Estimates, from a fitted model

For each compound: ML-estimated band gap E_g [eV]; ML-estimated volume per atom [Å³ per atom]; ML-estimated Vickers hardness [GPa]
Tb4S3O4: 2.50 17.10 6.3
Zn₀.₉₄Mn₀.₀₆Te: 2.30 28.2 1.3
Pd₃Hg₃Cs₄S₁₂: 1.83 28.4 1.2
MgBr₁.₉₆Cl₀.₀₄O₆ (P2₁): 5.52 14.83 2.6
SeSPt: 0.85 19.34 2.1
CsPb0.4Sn0.6I3: 1.31 46.4 0.50
Tl₀.₈Ag₀.₂InTe₂: 0.83 32.3 0.8
YCeSe₃: 1.17 26.2 2.6
Mn₅Rb₂As₄: 1.00 23.5 2.7
GeS0.14Se0.86: 1.22 22.6 1.3
Cs₂K₀.₄Li₀.₆BiCl₆: 3.38 31.6 0.75
Zn₀.₉₉Be₀.₀₁S: 3.72 19.68 2.1
Rb₀.₈₆DyH₂.₁₄C₃O₆: 5.06 12.18 2.8
Cs2PdO2: 1.77 21.7 2.7
KPrP₃.₉₄As₀.₀₆O₁₂: 7.03 13.58 5.3
Ba₃Sn₀.₆₁Se₈Bi₂.₃₉: 0.74 30.6 1.2
Cd₀.₉₃Ca₀.₀₇S: 2.54 25.1 1.3
Rb4Ag9(AsTe3)4: 1.14 31.2 1.0
Ga0.15Si2.85Os2: 0.81 13.79 13
In₃RbCs₂Se₆: 2.58 35.1 1.0
Al₃Ba₄GeP₇: 1.49 26.1 5.0
CdSnP14: 1.33 21.2 4.6
Ca₁₂Ge₁₇Y₈O₅₈: 5.07 13.24 7.0
Cd₄HfSb₂As₄O₂₁: 3.58 13.23 4.6
Ca₀.₂Mg₀.₈Zn₂P₂: 1.64 18.48 4.7
Cu₁.₅Ni₀.₅CeRuO₆: 0.54 11.15 9
CdDyS2Br: 2.78 24.9 1.6
Cs₀.₇₅Rb₂.₂₅Sb₂Br₉: 2.50 37.5 0.50
WAg₂Br₆: 1.75 27.9 1.0
Cd₂MgO₃: 3.10 12.05 5.1
ZnTe0.937S0.0472Se0.0118: 2.19 27.7 1.3
ReCs₂Br₃Cl₃: 2.00 32.3 0.9